Values estimated by a neural network for real and hypothetical materials (not simulated directly)

ML-DFT (r2SCAN) run on BaF16Mg4RaSr2 (I-4, #82) finished: hole mass = 15.7 m0
ML-r2SCAN+rVV10 run on C11H12O2Te2 (P21, #4) finished: hole mass = 3.6 m0
ML-DFT (r2SCAN) run on AlF6Sc (P1, #1) finished: hole mass = 9.4 m0
ML-r2SCAN+rVV10 run on Ba5Bi10Cd3Rb6Sr (Fdd2, #43) finished: hole mass = 1.17 m0
ML-r2SCAN+U run on LiMo2O4 (Imma) finished: hole mass = 2.98 m0
ML-DFT (r2SCAN) run on Cd2NbO7Ta (P1, #1) finished: hole mass = 2.75 m0
ML-r2SCAN+U run on AgF13Fe4 (P21/c, #14) finished: hole mass = 17.0 m0
ML-r2SCAN+rVV10 run on FrKTe (Pnma, #62) finished: hole mass = 2.40 m0